triclinic Ge2Mg2PSb3 [P-1, No. 2]
functional: ML-r2SCANh
remark: without LO-TO splitting
top zone-centre optical mode: 365 cm^-1

cubic Na(110)/tetragonal BaHI(001) interface
functional: ML-r2SCAN+rVV10
remark: this method failed a lab check
work per unit area to separate the interface into two free surfaces: 0.18 J m-2

orthorhombic AsPt8Zn2 [Amm2, No. 38], (160) slab
functional: ML-r2SCAN
surface energy: 1.40 J m-2

LiCa3FeO6 [R-3c], Fe vacancy
functional: ML-r2SCAN with HSE06 band edges
remark: further charges may be stable
acceptor level (0/−) above Ev: 1.62 eV

amorphous Ge34Si20Te30S16
functional: ML-r2SCAN+rVV10
remark: a learned potential made the glass
formation energy: -0.03 eV per atom

cubic BiRh [Pm-3m, No. 221], (110) slab
functional: ML-r2SCAN
adsorption energy E_ads of N at the r2SCAN level: 1.13 eV

TaAl3 on InAs(001)
functional: ML-r2SCAN
interface energy: 1.12 J m-2

monoclinic GdIr3O6 [C2/m, No. 12]
functional: ML-r2SCAN
mh*: 2.53 m_e

orthorhombic CdAs2 (cadmium diarsenide) [Pna2_1, No. 33], O_As, in the growth that favours it most
functional: ML-r2SCAN with HSE06 band edges
remark: further charges may be stable
formation energy with the Fermi level at midgap: 1.99 eV

hexagonal Al (aluminium) [P6_3/mmc, No. 194], single iron impurity atom
functional: ML-r2SCAN
heat of solution with respect to the pure elemental solute: -0.31 eV

monoclinic As2S3 (diarsenic trisulfide) [P2_1/c, No. 14], As–S antisite pair, charge: 0
functional: ML-r2SCAN+rVV10
E_f (close antisite pair): 1.84 eV

single-layer MoTe2 on a NbN(100) electrode
functional: ML-r2SCAN+rVV10 with HSE06 band edges
remark: this method failed a lab check
Schottky barrier Φn: 0.32 eV